{"compound": "Sr2Mg3Pd15", "space_group": "P4/m", "system": "neutral Pd vacancy, Pd-rich", "method": "ML-r2SCAN meta-GGA", "defect formation energy [eV]": 0.61}
{"compound": "Y2Ir4GaSn3", "space_group": "P-4m2", "system": "neutral Sn vacancy, Sn-rich", "method": "ML-r2SCAN meta-GGA", "defect formation energy [eV]": 2.01}